Values estimated by a neural network for possibly hypothetical materials (not calculations):

compound & symmetry & functional & energy of the next same-spin conduction band above the lowest conduction band [eV] \\
\hline
Sr3EuIrO6 & R-3c & ML-r²SCAN & 0.00 \\